Surrogate-model predictions

- PtCoO₂(0001) (R3̄m)/trinickel silicide (111) (Pm3̄m) stack: estimated r2SCAN+rVV10 work of interfacial separation 5.43 J/m2